Estimated by a model fitted to DFT

- P42/mcm AgTaF6(001) on R-3m YOF(0001): ML-r²SCAN+rVV10 work of separation 0.41 J/m²
- bismuth oxytelluride (103) (I4/mmm) on lead iodide (0001) (P6<sub>3</sub>mc): ML-r²SCAN+rVV10 work of separation 0.26 J/m²
- P-3m1 HfSe2(0001) on P4mm PbTiO3(100): ML-r²SCAN+rVV10 work of separation 0.39 J/m²
- ruthenium aluminide (110) (Pm-3m) on dinickel silicide (001) (Pnma): ML-r²SCAN+rVV10 work of separation 4.2 J/m²
- P63/mmc Ti3Al(20-21) on I-42d AgGaS2(103): ML-r²SCAN+rVV10 (remark: this method failed a lab check: work of separation) work of separation 2.8 J/m²
- Pm-3m LaMg(110) on Pnma Sr3SiO(001): ML-r²SCAN+rVV10 (remark: this method failed a lab check: work of separation) work of separation 0.75 J/m²
- Fm-3m NbN(100) on Pna21 BiInO3(110): ML-r²SCAN+rVV10 (remark: this method failed a lab check: work of separation) work of separation 1.45 J/m²
- Fm-3m Ni(100) on Ibam Ti6Ge5(010): ML-r²SCAN+rVV10 work of separation 4.02 J/m²
- gallium(010) on top of aluminum fluoride (11−20) (rhombohedral trifluoride type): ML-r²SCAN+rVV10 (remark: this method failed a lab check: a work of adhesion's change between two substrates) work of separation 0.26 J/m²
- ErMg(110) (Pm-3m) on MgPd(110) (Pm-3m): ML-r²SCAN+rVV10 work of separation 2.4 J/m²
- Nb<sub>5</sub>Se<sub>4</sub>(100) (I4/m) on aluminum titanate (010) (Cmcm): ML-r²SCAN+rVV10 (remark: this method failed a lab check: work of separation) work of separation 0.86 J/m²
- Pm-3m PrMg(100) on Im-3m W(100): ML-r²SCAN+rVV10 work of separation 3.24 J/m²
- Fm-3m ThSe(100) on Fm-3m BaS(100): ML-r²SCAN+rVV10 (remark: this method failed a lab check: work of separation) work of separation 0.31 J/m²
- I4/mcm Nb5Si3(101) on Pnma IrGe(011): ML-r²SCAN+rVV10 work of separation 3.81 J/m²
- SrAg<sub>5</sub>(0001) (P6/mmm) on tungsten carbide (11-20) (P-6m2): ML-r²SCAN+rVV10 work of separation 2.83 J/m²
- Ta<sub>3</sub>B<sub>2</sub>(100) (P4/mbm) on IrGe<sub>4</sub>(10-11) (P3<sub>1</sub>21): ML-r²SCAN+rVV10 work of separation 3.84 J/m²